Task: estimate the ML-r²SCAN with HSE06 band edges result for Zr on Sc's site in Sc3CuSiSe7 in P63 (in the growth that favours it most) (remark: further charges may be stable).
Answer: formation energy with Fermi level in mid gap 0.58 eV